compound & space group & method & result \\
\hline
B9 Cr9 Ga7 & C2/m, monoclinic & ML-DFT-r2SCAN & plasma frequency ωp 1.8 eV \\
Au8 Ca3 Si3 & C2/m, monoclinic & ML-DFT-r2SCAN & plasma frequency ωp 4.0 eV \\
Cr3 S6 Te2 W1 & P-6m2, hexagonal & ML-r²SCAN+rVV10 & plasma frequency ωp 0.9 eV \\
Ga1 In1 Sc1 Y1 & P4mm, tetragonal & ML-r²SCAN, from the Fermi surface & average plasma frequency 3.6 eV \\